# Properties predicted by machine learning for materials that may not exist (not simulated directly)

As2MgNb2O11 (R-3m); ML-HSE06; ε_∞ 3.75
Fr2MnO3 (Cmcm); ML-r2SCAN+U; enthalpy of formation -1.75 eV atom⁻¹
BN(0001) (P63/mmc)/GaAs(110) (F-43m) junction; ML-r2SCAN+rVV10 with HSE06 band edges; valence band discontinuity ΔE_v (positive if higher in the film) -1.63 eV
Cs4La3PaSe8 (R-3m); ML-HSE06; estimated E_gap 0.00 eV
CaCu4Ge6SnY2 (P31m); ML-r2SCAN; enthalpy of formation -0.42 eV atom⁻¹
Be3MnN4W (R-3); ML-LDA; enthalpy of formation -0.92 eV atom⁻¹
B3Fe8Ge2 (Pmmn), pair of B_Fe and Fe_B antisite defects, charge: 0; ML-r2SCAN; defect formation energy E_form of a closely spaced antisite pair 2.68 eV
S3Zn (P-421m), (111) slab; ML-r2SCAN+rVV10; γ_surf 0.39 J m-2
glassy Al20.9Ta9Y4Ti2.2O64; an ML model of a learned potential; dens. 4.80 g/cm3
NP4In6O12·3NH3 (Pm); ML-r2SCAN+rVV10; estimated E_gap 0.00 eV
monolayer Bi2Se3 on Ru(10-11); ML-r2SCAN+rVV10 with HSE06 band edges (remark: this method failed a lab check); n-type SBH -0.52 eV
Ba2HfPRuAu2 (C2/m); ML-r2SCAN+rVV10; enthalpy of formation -0.79 eV atom⁻¹